Machine-learning estimates, not calculations

| Compound | Symmetry | Case | Method | Result |
|---|---|---|---|---|
| alpha-Al2O3 | R-3c | Sc on Al's site next to a vacancy of O | ML-predicted HSE | complex binding energy (Sc_Al^{0} + V_O^{+2} → (Sc_Al-V_O)^{+2}, isolated defects minus complex) 0.36 eV |
| c-indium oxide | - | defect pair of substitutional Ca on the In site and substitutional As on the O site (Ca_In–As_O) | ML-predicted HSE | complex binding energy (As_O^{+1} + Ca_In^{-1} → (As_O-Ca_In)^{0}, isolated defects minus complex) 0.73 eV |
| β-gallium oxide | - | defect pair of a Be interstitial defect and substitutional Li on the Ga site (Be_i–Li_Ga) | surrogate HSE | complex binding energy (Li_Ga^{-2} + Be_i^{+2} → (Li_Ga-Be_i)^{0}, isolated defects minus complex) 2.89 eV |
| monoclinic hafnium oxide | P21/c, no. 14 | defect pair of substitutional Se on the O site and substitutional Na on the Hf site (Se_O–Na_Hf) | ML-estimated HSE | complex binding energy (Na_Hf^{-1} + Se_O^{+2} → (Na_Hf-Se_O)^{+1}, isolated defects minus complex) 3.89 eV |
| zinc-blende GaAs | F-43m | interstitial K next to interstitial Ni | surrogate HSE | complex binding energy (neutral defects, isolated defects minus complex) 0.11 eV |
| monoclinic zirconia | P21/c, no. 14 | defect pair of substitutional Mn on the Zr site and substitutional Ga on the Zr site (Mn_Zr–Ga_Zr) | surrogate HSE | complex binding energy (Ga_Zr^{-1} + Mn_Zr^{+1} → (Ga_Zr-Mn_Zr)^{0}, isolated defects minus complex) 0.5 eV |
| 4H-silicon carbide | - | defect pair of a Na interstitial defect and substitutional Ti on the Si site (Na_i–Ti_Si) | ML-predicted HSE | complex binding energy (Ti_Si^{-1} + Na_i^{+1} → (Ti_Si-Na_i)^{0}, isolated defects minus complex) 0.93 eV |
| zinc-blende indium phosphide | - | defect pair of a Cu interstitial defect and an In vacancy (Cu_i–V_In) | surrogate HSE | complex binding energy (V_In^{-3} + Cu_i^{+1} → (V_In-Cu_i)^{-2}, isolated defects minus complex) 1.82 eV |
| diamond cubic silicon | - | defect pair of a N interstitial defect and La on a lattice site (N_i–La_Si) | estimated HSE | complex binding energy (La_Si^{0} + N_i^{0} → (La_Si-N_i)^{0}, isolated defects minus complex) 1.55 eV |
| β-silicon nitride | - | defect pair of substitutional Li on the Si site and substitutional B on the Si site (Li_Si–B_Si) | estimated HSE | complex binding energy (neutral defects, isolated defects minus complex) 1.09 eV |
| hafnium silicate | I41/amd, no. 141 | defect pair of substitutional Be on the Si site and substitutional B on the Si site (Be_Si–B_Si) | ML-HSE | complex binding energy (B_Si^{-1} + Be_Si^{-1} → (B_Si-Be_Si)^{-2}, isolated defects minus complex) 0.12 eV |
| 2H-MoS2 | P63/mmc | Na on Mo's site next to W on Mo's site | ML-estimated HSE | complex binding energy (Na_Mo^{-3} + W_Mo^{0} → (Na_Mo-W_Mo)^{-3}, isolated defects minus complex) -0.05 eV |
| wurtzite gallium nitride | P63mc, no. 186 | defect pair of a Ga self-interstitial and substitutional Zr on the Ga site (Ga_i–Zr_Ga) | ML-predicted HSE | complex binding energy (neutral defects, isolated defects minus complex) 0.74 eV |
| CuAu-I ordered In0.5Ga0.5As | P-4m2, no. 115 | defect pair of a F interstitial defect and substitutional Li on the Ga site (F_i–Li_Ga), alloy in an ordered configuration | surrogate HSE | complex binding energy (Li_Ga^{-2} + F_i^{+1} → (Li_Ga-F_i)^{-1}, isolated defects minus complex) 1.17 eV |
| sphalerite-type cadmium telluride | - | defect pair of a Te vacancy and substitutional K on the Cd site (V_Te–K_Cd) | ML-HSE | complex binding energy (K_Cd^{-1} + V_Te^{+2} → (K_Cd-V_Te)^{+1}, isolated defects minus complex) 1.14 eV |
| α-quartz SiO2 | P3221 | Sn on Si's site next to Zn on Si's site | surrogate HSE | complex binding energy (Sn_Si^{0} + Zn_Si^{-2} → (Sn_Si-Zn_Si)^{-2}, isolated defects minus complex) 0.08 eV |
| α-tin monoxide | P4/nmm, no. 129 | defect pair of a Cu interstitial defect and substitutional Be on the Sn site (Cu_i–Be_Sn) | ML-HSE | complex binding energy (EF = Ev + Eg/2, isolated defects minus complex) 0.66 eV |
| diamond (carbon) | - | defect pair of a Cr interstitial defect and Al on a lattice site (Cr_i–Al_C) | ML-HSE | complex binding energy (n-type limit, EF = Ec, isolated defects minus complex) 0.66 eV |
| diamond-cubic Ge | Fd-3m | Te on Ge's site next to interstitial Mn | ML-HSE | complex binding energy (Te_Ge^{+2} + Mn_i^{0} → (Te_Ge-Mn_i)^{+2}, isolated defects minus complex) 0.16 eV |
| rutile SnO2 | P42/mnm | Mg on Sn's site next to Re on Sn's site | ML-estimated HSE | complex binding energy (neutral defects, isolated defects minus complex) 5.05 eV |
| wurtzite ZnO | P63mc | Cl on O's site next to Mn on Zn's site | estimated HSE | complex binding energy (Cl_O^{+1} + Mn_Zn^{0} → (Cl_O-Mn_Zn)^{+1}, isolated defects minus complex) 0.15 eV |
| cubic gallium phosphide | - | defect pair of a Be interstitial defect and substitutional Fe on the Ga site (Be_i–Fe_Ga) | estimated HSE | complex binding energy (Fe_Ga^{-1} + Be_i^{0} → (Fe_Ga-Be_i)^{-1}, isolated defects minus complex) 0.41 eV |
| rock-salt magnesium oxide | - | defect pair of an O vacancy and substitutional Mn on the Mg site (V_O–Mn_Mg) | ML-estimated HSE | complex binding energy (neutral defects, isolated defects minus complex) 0.37 eV |
| 2H-aluminum nitride | - | defect pair of a Mn interstitial defect and a N vacancy (Mn_i–V_N) | ML-HSE | complex binding energy (V_N^{+1} + Mn_i^{+1} → (V_N-Mn_i)^{+2}, isolated defects minus complex) 0.89 eV |
| ordered Hf0.5Zr0.5O2 | Pc, no. 7 | defect pair of substitutional Lu on the Hf site and substitutional Li on the Hf site (Lu_Hf–Li_Hf), alloy in an ordered configuration | estimated HSE | complex binding energy (EF = Ev + Eg/2, isolated defects minus complex) -0.37 eV |
| h-boron nitride | - | defect pair of substitutional K on the B site and substitutional Ca on the B site (K_B–Ca_B) | ML-HSE | complex binding energy (Ca_B^{0} + K_B^{0} → (Ca_B-K_B)^{0}, isolated defects minus complex) 2.58 eV |
| cubic zinc telluride | - | defect pair of a Na interstitial defect and substitutional Sr on the Zn site (Na_i–Sr_Zn) | ML-HSE | complex binding energy (p-type limit, EF = Ev, isolated defects minus complex) 0.16 eV |
| disilicon dinitride oxide | Cmc21, no. 36 | defect pair of substitutional Se on the O site and substitutional F on the O site (Se_O–F_O) | ML-estimated HSE | complex binding energy (F_O^{+1} + Se_O^{0} → (F_O-Se_O)^{+1}, isolated defects minus complex) 0.23 eV |
| zinc-blende Si0.5Ge0.5 | - | defect pair of substitutional Sc on the Ge site and substitutional Ru on the Ge site (Sc_Ge–Ru_Ge), alloy in an ordered configuration | ML-estimated HSE | complex binding energy (neutral defects, isolated defects minus complex) 1.2 eV |
| rutile GeO2 | P42/mnm | F on O's site next to interstitial Mn | surrogate HSE | complex binding energy (neutral defects, isolated defects minus complex) 0.33 eV |
| zinc-blende ZnSe | F-43m | interstitial Li next to interstitial Li | ML-HSE | complex binding energy (neutral defects, isolated defects minus complex) -0.31 eV |